According to ML-r2SCAN+rVV10 with HSE06 band edges, Os (0001)/andalusite-structured Al2SiO5 (101) has a Schottky barrier Φn of 3.09 eV.